Machine-learning estimates, not calculations

At the ML-estimated HSE06 level, the 1NN complex of Sc at a site normally held by Si with a single As atom replacing Si in α-quartz SiO2 (remark: shallow levels aren't counted) shows a E_C − ε(0/-2) of 2.42 eV.

At the ML-HSE06 level, the Mo vacancy and Hf occupying one Mo site on neighbouring sites in 2H-MoS2 (P63/mmc) (remark: shallow levels aren't counted) shows a transition level below conduction band (-1/-2) of 0.86 eV.